1. Yb7Mg4Zr5In14Au7 (Cmcm), (041) slab: ML-r2SCAN meta-GGA work function φ 3.81 eV
2. HgCdTeSe (R3m), Cl atom occupying a Se lattice site (Cl_Se): ML-HSE06 hybrid DFT (remark: further charges may be stable) (+1/0) CTL above the VBM 0.36 eV
3. BaHfAs2 (R3m): ML-r²SCAN+rVV10 intraband plasma frequency 1.75 eV
4. Er-Ni-In compound Er2Ni2In (Cmmm), neutral vacancy on the Ni sublattice (V_Ni), at the Ni-rich extreme: ML-r2SCAN meta-GGA defect formation enthalpy ΔHf 1.08 eV
5. NbV2Se2S4 (P3m1): ML-r²SCAN+rVV10 E_form -1.01 eV/atom
6. MgSnF6 (Fm-3m), (100) surface: ML-r2SCAN meta-GGA ionization potential 10.27 eV
7. bismuth titanium oxide (Bi4Ti2O9) (P1), (001) slab: ML-r2SCAN meta-GGA surface energy 0.40 J m-2
8. GaAuFe2Br8 (P-1): ML-r²SCAN+U+rVV10 predicted band gap 1.60 eV
9. orthorhombic dimolybdenum carbide (010) on top of fluorite-type nickel disilicide (110): ML-r²SCAN+rVV10 (remark: this method failed a lab check) W_sep 3.65 J m-2
10. La-Pd-Au compound La4PdAu (P4/mcc), (001) slab: ML-r2SCAN meta-GGA work function φ 3.16 eV
11. PbSnO3/Ba0.5Pb0.5SnO3 on PrScO3(001): an ML model of a dielectric-dependent hybrid with spin–orbit coupling (remark: this method failed a lab check) barrier height for holes going from PbSnO3 to Ba0.5Pb0.5SnO3 0.50 eV
12. Ca4La3Ag3Te6Ru3Au3 (Amm2): ML-r2SCAN meta-GGA intraband plasma frequency 2.06 eV
13. lithium strontium bismuth sulfide (LiSrBiS3) (P21/m), (101) slab, from the bulk band edges: ML-r2SCAN meta-GGA ionization potential 5.18 eV
14. Hg2AuAlTe4 (I-42m): ML-HSE06 hybrid DFT predicted band gap 0.52 eV
15. Ga2AsSb(110)/Pt3Sn interface: ML-r2SCAN meta-GGA interfacial energy γ -0.05 J m-2
16. Li3Ca2PN4 (P21/m), (10-2) slab: ML-r2SCAN meta-GGA ionization potential 2.62 eV
17. C4H3N2O3PZn (P21/c), (010) slab: ML-r²SCAN+rVV10 ionization potential 6.52 eV
18. Ba0.5Pb0.5HfO3/lanthanum scandate interface (substrate: Ba0.5Sr0.5Zr0.75Sn0.25O3(001)): an ML model of a dielectric-dependent hybrid with spin–orbit coupling (remark: this method failed a lab check) barrier height for electrons going from Ba0.5Pb0.5HfO3 to LaScO3 1.37 eV
19. potassium cadmium fluoride (K6CdF8) (Fm-3m): ML-r2SCAN meta-GGA electron band mass 0.65 m₀
20. amorphous Si59Cu41 oxide: ML-r2SCAN meta-GGA (remark: a learned potential made the glass) zero-frequency dielectric constant 5.96
21. manganese gold niobium sulfide (MnAuNbS4) (Pmm2): ML-r²SCAN+rVV10 B0 49.8 GPa
22. Ta-Al-Cr-Mo compound TaAl6Cr4Mo (Pmmm), (100) slab: ML-r2SCAN meta-GGA surface energy 1.82 J m-2
23. scandium copper zinc arsenide (ScCuZnAs2) (P3m1): ML-r2SCAN meta-GGA static dielectric constant κ 32.5
24. SiGe(001)/HfCo2 interface: ML-r2SCAN meta-GGA interfacial energy γ 0.55 J m-2
25. amorphous Ga0.21Al0.09As0.15Te0.55: ML-r²SCAN+rVV10 (remark: a learned potential made the glass) energy of formation -0.19 eV/atom
26. K15LaSc2O12 (Pmmn): ML-r2SCAN meta-GGA shear modulus μ 14.6 GPa
27. amorphous Sb6Te83Se11: ML-r²SCAN+rVV10 (remark: a learned potential made the glass) ρ 5.68 g/cc
28. amorphous titanium zirconium oxynitride (Zr/(Ti+Zr) = 0.37, N/(N+O) = 0.47): ML-r²SCAN+rVV10 (remark: a learned potential made the glass) energy of formation -2.53 eV/atom
29. amorphous silicon strontium germanium oxynitride (Sr/(Si+Sr+Ge) = 0.26, Ge/(Si+Sr+Ge) = 0.05, N/(N+O) = 0.19): ML-r²SCAN with HSE06's shift (remark: a learned potential made the glass; this method failed a lab check) predicted Tauc band gap 5.29 eV
30. CuIn3P2Te2 (P-4m2), Mn on In's site: ML-DD-RSH-CAM (remark: further charges may be stable) (+1/0) CTL above the VBM 0.01 eV
31. Ca2AlO2(AsO4) (Cmc21), Al–Ca antisite pair, charge: 0: ML-r2SCAN meta-GGA defect formation energy E_form of a closely spaced antisite pair 2.91 eV
32. CaPbMgWO6 (Cm), vacancy on the O sublattice (V_O), at the chemical potential limit most favorable to the defect: ML-r²SCAN+rVV10 with HSE06 band edges (remark: further charges may be stable) defect formation enthalpy with the Fermi energy at midgap 0.93 eV